Estimates, from a fitted model

ML-estimated band gap [eV]
RbErPClO4 is 6.60
NaNiAlF6 (sodium nickel aluminum fluoride) is 6.00
Al0.1H8Au0.9C2S2N4Cl is 2.86
Tl0.9In0.8Sn0.1O2 (thallium indium tin oxide) is 2.92
LiSmO2 (lithium samarium oxide) is 5.35
BaZnSF is 3.14
Cr0.92V0.08Cl3 is 2.01
GeLaTe3 is 0.78
Cr0.25Sc0.75NbPb2O6 is 2.69
ZrS1.74Te0.26 is 1.00
Ba3.88Sr0.12SSe3 is 3.35
InGe0.95Si0.05Se3 is 1.69
Ba3Si3C3N10 is 4.60
Cu3BiS2.85O0.15 [P212121] is 1.27
ZnGeSb2 is 0.54
Ba2SiTe2S2 is 2.42
SmCaCuS3 (samarium calcium copper sulfide) is 2.36
InAg1.75As0.2Sb5.55Se11 is 0.97
Fe2S0.9Mo2.1O12 is 2.18
Cu1.95Li0.05ZnSnS4 is 1.49
Ba2In0.9Bi1.1Se5 (barium indium bismuth selenide) is 1.76
Cu1.72Zn1.0904Ba0.0696Sn0.99Se4 is 1.13
In0.23Ga0.77As (indium gallium arsenide) is 1.11
Na2GeSe3 is 2.39